Machine-learned estimates follow: all values approximate what the named method would give, and none is a calculation or measurement. Some random noise has been added.

Here the relaxed work of separation (impurity left on the energetically preferred surface) for a film of Co(0001) on Ti-terminated Ti5Si3(0001) (Mn5Si3 type) with 0.56 ML of hydrogen at the interface (remark: this method has passed no lab check, and failed one on pairs that react) is given by ML-r2SCAN+rVV10 as about 2.8 J/m^2.
ML-HSE06 hybrid DFT | La on Si's site next to interstitial O in diamond cubic Si (Fd-3m) | binding energy for neutral pair from neutral constituents (energy cost of separating the pair) | 1.44 eV
For Sb$_{\mathrm{S}}$–Ru$_{\mathrm{i}}$ in tungstenite (WS$_{2}$) (P6$_{3}$/mmc), the ML-HSE06 hybrid DFT binding energy (positive if they attract) (between neutral defects) is 1.5 eV.
Evaluating the pair binding energy (energy released on pairing) for neutral pair from neutral constituents for interstitial Sc next to interstitial W in rutile GeO2 (P42/mnm) with ML-HSE06 hybrid DFT gives about -0.1 eV.
Here the impurity-modified work of separation for a layer of K(110) on a substrate of TiN(110) (rock salt type) with a sheet density of 2.6e14 carbon atoms per cm² sandwiched between them (remark: not checked against measurements) is given by ML-r2SCAN meta-GGA as 0.92 J/m^2.
ML-r2SCAN meta-GGA segregation energy for an interface between ZrGe (FeB type) and Ge(111) containing arsenic on a host lattice site (remark: an idealized interface): -1.5 eV.
The ML-r2SCAN meta-GGA prediction for the work of separation (relaxed separated slabs minus the joined interface, per unit area, with the impurity on its preferred side) of a film of Au(001) on ZrO2(210) (polar orthorhombic hafnia structure) with an amount of phosphorus equivalent to 0.41 ML at the interface (remark: not checked against measurements) is about 0.65 J/m^2.
Estimated work of separation for the Ta(110)/ZrO2(101) (tetragonal zirconia structure) boundary decorated with phosphorus at an areal density of 11.7 nm^-2 (remark: not checked against measurements) (ML-r2SCAN meta-GGA): 0.30 J/m^2.
